Properties predicted by machine learning (not calculations).

[ML-r2SCAN+U] PtPoO4 (C2/c): average electron effective mass = 1.13 m_e
[ML-DFT-r2SCAN] cubic Ir (Fm-3m, cubic), dilute-limit Ru incorporation: dissolution energy from the elemental solute = -0.16 eV
[ML-DFT-HSE06] monoclinic As2O2Sr5 (Cc, monoclinic): predicted energy band gap = 1.92 eV
[ML-DFT-r2SCAN] cubic InN4Zr3 (Pm-3m, cubic), neutral N vacancy, N-rich: E_f = 1.47 eV
[ML-HSE06+SOC] AlGaN (Al content 18.75%)/In0.125Al0.375Ga0.5N heterostructure grown on In0.125Ga0.875N(0001) (remark: this method failed a lab check): valence-band offset (first layer minus the second layer) = 0.05 eV
[ML-r2SCAN+rVV10 with HSE06 band edges] Ru(0001) contact to GaTe monolayer (remark: this method failed a lab check): electron barrier height = 0.75 eV
[ML-DFT-r2SCAN] hexagonal Co3Ge2Sb (P6/mmm, hexagonal): shear modulus G = 91 GPa
[ML-DFT-r2SCAN] tetragonal C3CaMn4 (P4/mmm, tetragonal): electron-phonon resistivity at 300 K = 45.1 micro-ohm cm
[ML-r2SCAN+rVV10] amorphous Ge36Te17Se36S11 (remark: a learned potential made the glass): Young's modulus of elasticity = 20.4 GPa
[ML-r2SCAN+rVV10] Pm-3m CuAu3(110) on Pnnm In4Se3(010) (remark: this method failed a lab check): interfacial work of separation = 1.08 J/m^2
[ML-r2SCAN+rVV10] triclinic H5N11O2Te2 (P-1, triclinic): effective hole mass = 3.3 m_e
[ML-HSEsol] CsGdMgTe4Se2 (Cmcm): predicted energy band gap = 0.38 eV
[ML-DFT-r2SCAN] Zr2Ir6Cu (C2/m): shear modulus G = 122 GPa
[ML-r2SCAN+rVV10] tetragonal Ba8ISc5 (I-4, tetragonal): predicted energy band gap = 0.00 eV
[ML-DFT-r2SCAN] orthorhombic C2O6Sn (Cmcm, orthorhombic) (remark: without LO-TO splitting): top zone-centre optical mode = 1652 cm⁻¹
[ML-r2SCAN with HSE06 band edges] Ba2LaSbO6 (Fm-3m), Y on La's site, in the growth that favours it most (remark: further charges may be stable): defect formation enthalpy with the Fermi energy at midgap = -0.15 eV
[an ML model of a dielectric-dependent hybrid+SOC] NaSbO3/SrSnO3 heterostructure grown on Sr0.5Pb0.5Zr0.25Ti0.75O3(001) (remark: this method failed a lab check): conduction-band offset (second layer minus the first layer) = 1.51 eV
[ML-DFT-r2SCAN] orthorhombic Ag3CaIn3Y2 (Amm2, orthorhombic): shear modulus G = 30.4 GPa
[an ML model of a learned potential] amorphous (TiO2)0.644(SiO2)0.244(Sc2O3)0.111: density (d) = 3.72 g/cm³
[ML-HSE06+SOC] In0.9375Ga0.0625As/Hg0.125Cd0.8125Mg0.0625Se on Al0.5Ga0.5Sb(001) (remark: this method failed a lab check): conduction-band offset (second layer minus the first layer) = 0.27 eV
[ML-r2SCAN+rVV10 with HSE06 band edges] HfSe2 (P-3m1), interstitial Hf, in the growth that favours it most (remark: further charges may be stable): defect formation enthalpy with the Fermi energy at midgap = -1.09 eV
[ML-DFT-HSE06] triclinic Br6Cl6MoNi2Os (P1, triclinic): ion-clamped dielectric constant = 4.50
[ML-HSE06+SOC] Al0.25Ga0.75As0.5P0.5/SiSn (Sn content 9.375%) heterostructure grown on Sn(001) (remark: this method failed a lab check): valence-band offset (first layer minus the second layer) = -0.23 eV
[ML-DFT-r2SCAN] (110) orthorhombic C2O6Zr surface (Pbcn, orthorhombic): surface energy = 0.56 J/m^2